ML estimates for materials that may not exist (not simulated directly):

At the ML-r²SCAN level, Cu8Ir(301) [I4/mmm, No. 139] shows a WF of 4.93 eV.
At the ML-HSE level, amorphous Si43Sc32Al25 oxide (remark: a learned potential made the glass) shows an estimated band gap (tail states included) of 5.56 eV.